Surrogate-model predictions

surrogate HSE run on wurtzite AlN, defect pair of a vacant nitrogen site and substitutional silicon on the nitrogen site finished: pair binding energy (isolated defects minus complex) for Fermi energy at the valence band edge = -2.48 eV
ML-HSE run on diamond cubic Si, defect pair of interstitial vanadium and tellurium on a lattice site finished: pair binding energy (isolated defects minus complex) for (Te_{Si}–vanadium_{i})^× from Te_{Si}^× + vanadium_{i}^× = 0.98 eV
ML-HSE run on wurtzite GaN, defect pair of interstitial iron and substitutional silicon on the gallium site finished: pair binding energy (isolated defects minus complex) for Fermi energy at the valence band edge = -1.21 eV
estimated HSE run on hafnon (HfSiO4), defect pair of interstitial hydrogen and substitutional scandium on the silicon site finished: pair binding energy (isolated defects minus complex) for neutral pair from neutral constituents = 6.18 eV
ML-estimated HSE run on InGaZnO4 (P2/m), Be on In's site next to Sn on In's site, an ordered alloy finished: pair binding energy (isolated defects minus complex) for Fermi energy at the conduction band edge = 0.38 eV
surrogate r²SCAN run on zinc-blende InP, diffusion of the Te_{P}-Va_{P} complex, q = 0 finished: migration barrier = 2.55 eV
estimated HSE run on monoclinic Ga2O3, defect pair of a native oxygen interstitial and substitutional nitrogen on the oxygen site (remark: shallow levels aren't counted) finished: (+2/+1) double donor level above the valence band = 1.83 eV
ML-estimated HSE run on h-BN (P63/mmc), Mo on B's site next to Na on B's site (remark: shallow levels aren't counted) finished: (+2/+1) double donor level above the valence band = 0.97 eV